A fitted model's guesses for real and hypothetical materials:

[ML-r²SCAN+rVV10 with HSE06 band edges] francium gold selenide FrAuSe2 [P4/mbm, #127], Au self-interstitial, defect formation energy minimized over growth conditions (remark: further charges may be stable): defect formation energy at the valence band maximum (q = +2) = 0.40 eV